Surrogate-model predictions

tetragonal Cu₂HgSiTe₄(110) covered by cubic Na₂Se(110) by estimated r²SCAN+rVV10 → separation work 0.67 J/m2
I41/amd Mo2N(001) on Pm-3m YZn(100) by estimated r²SCAN+rVV10 → separation work 2.92 J/m2
Fm-3m HfB12(111) on F-43m ZnTe(110) by estimated r²SCAN+rVV10 (remark: this method failed a lab check: work of separation) → separation work 1.22 J/m2
P6/mmm La10Si8O3(10-10) on Fd-3m NdPt2(111) by estimated r²SCAN+rVV10 → separation work 2.69 J/m2
cubic Cs₂TeBr₆(111) covered by hexagonal LaCu₂(0001) by estimated r²SCAN+rVV10 (remark: this method failed a lab check: work of separation) → separation work 1.92 J/m2
trigonal Ni₂In₃(101̄0) covered by tetragonal TiAl₃(001) by estimated r²SCAN+rVV10 → separation work 3.03 J/m2
hexagonal ZnS(0001)A [4H polytype] covered by A15 Nb₃Au(111) by estimated r²SCAN+rVV10 (remark: this method failed a lab check: work of separation) → separation work 2.62 J/m2
trigonal Zr₅Te₆(101̄0) covered by rhombohedral PtTe(0001) by estimated r²SCAN+rVV10 → separation work 0.52 J/m2